compound	space group	theory	lowest plasmon energy [eV]
Sn₄Ge₆Te₉P	I4₁/amd, No. 141	ML-r2SCAN+rVV10	15.0
La4Pt3Bi8	P-4m2	ML-r2SCAN+rVV10	12.9
Y6AgTe3S2	C2/m	ML-r2SCAN+rVV10	15.6
Ca₂Ti₃Al₆Co₄B₁₀Mo₉	P3m1, No. 156	ML-DFT (r2SCAN)	19.4
Ta₅FePt₄	P4/mmm, No. 123	ML-DFT (r2SCAN)	16.1
Au₇Pb₃	C2/m, No. 12	ML-DFT (r2SCAN)	10.2
Sr2Au2In	C2/m	ML-DFT (r2SCAN)	9.0
Sc₂PtSb	R-3m, No. 166	ML-r2SCAN+rVV10	14.2
Ba8Sc2InFe6Pd3	Cmmm	ML-DFT (r2SCAN)	8.6
Ba₃Mg₆Zr₄Ni₂	I4/mmm, No. 139	ML-DFT (r2SCAN)	10.5
La₄F₃Bi₈	P4/mmm, No. 123	ML-r2SCAN+rVV10	12.2
La₂IrAgGa	P2₁/m, No. 11	ML-DFT (r2SCAN)	12.0